Q: What does ML-HSE give for an In_Cd center in ordered Cd₀.₂₅Zn₀.₇₅S (P4̄3m, cubic) (remark: further charges may be stable)?
A: The transition level ε(0/+) measured from the VBM is 2.9 eV.

Q: What does ML-r²SCAN give for Sr₂Ni₃CuP₄ (P4̄m2, tetragonal)?
A: The bulk modulus B_0 is 109 GPa.